Machine-learning estimates, not calculations

Within estimated HSE06, gold replacing a carbon atom paired with interstitial sodium in 4H-SiC is found to have a binding energy (attraction positive) for Au_C(-3) + Na_i(+1) → Au_C–Na_i(-2) of 2.03 eV.
Within ML-estimated HSE06, the F_N-Mo_B complex in BN [F-43m] is found to have an association energy for F_N(+1) + Mo_B(0) → F_N–Mo_B(+1) of 2.76 eV.
A nearest-neighbor pair of calcium at a gallium site and carbon in place of one arsenic atom in zinc-blende GaAs [F-43m] was studied in ML-HSE06, where its complex binding energy with E_F at the valence band's top equals -0.04 eV.
Ni on Zr's site next to a vacancy of O in monoclinic ZrO2 was studied in ML-estimated HSE06, where its complex binding energy with E_F at the conduction band's bottom equals 0.84 eV.
Within ML-HSE06, arsenic on the oxygen site next to substitutional yttrium on the magnesium sublattice in MgO [Fm-3m] is found to have a complex binding energy for total charge +1 of 0.14 eV.
The Hf_Ga substitutional defect in the first coordination shell of the Ge-on-Ga substitution in α-GaN was studied in ML-HSE06, where its binding energy, neutral complex from neutral partners equals -0.43 eV.
Within surrogate HSE06, a Ni_i interstitial beside Si substituting for Hf in HfO2 [Pca21] is found to have a binding energy (positive if they attract) (Si_Hf(0) + Ni_i(+2) → Si_Hf–Ni_i(+2)) of 1.31 eV.
F replacing a P atom next to a Si atom occupying a Ga site in cubic GaP was studied in ML-predicted HSE06, where its binding energy when E_F lies at mid-gap equals 0.52 eV.
A complex of Ti on the Ga site and a Na_i interstitial in β-Ga2O3 [C2/m] was studied in estimated HSE06, where its Fermi-level-dependent binding energy at mid-gap equals -0.35 eV.
Within ML-predicted HSE06, S on N's site next to interstitial K in β-Si3N4 [P63/m] is found to have a E_B (neutral) of 2.34 eV.
Ga on Sn's site next to interstitial Na in rutile SnO2 [P42/mnm] was studied in surrogate HSE06, where its binding energy (attraction positive) for Ga_Sn(0) + Na_i(+1) → Ga_Sn–Na_i(+1) equals 0.35 eV.
Within estimated HSE06, interstitial F beside Al on the Zn site in wurtzite ZnO [P63mc] is found to have a charge-neutral pair binding energy of 2.7 eV.
Phosphorus substituting for oxygen paired with strontium replacing a tin atom in romarchite (SnO) was studied in estimated HSE06, where its binding energy for P_O(-1) + Sr_Sn(0) + 2 h⁺ → P_O–Sr_Sn(+1) equals 0.47 eV.
Within surrogate HSE06, F substituting for S and a single Na atom replacing W side by side in bulk 2H-WS2 is found to have an association energy for F_S(+1) + Na_W(-2) → F_S–Na_W(-1) of 2.58 eV.
Interstitial Na beside a Li interstitial in wurtzite AlN [P63mc] was studied in estimated HSE06, where its defect-pair binding energy for Li_i(+1) + Na_i(+1) → Li_i–Na_i(+2) equals -0.33 eV.
A complex of P substituting for Si and a single Te atom replacing N at nearest-neighbour separation in orthorhombic Si2N2O was studied in ML-HSE06, where its binding energy of the 0 complex equals 2.52 eV.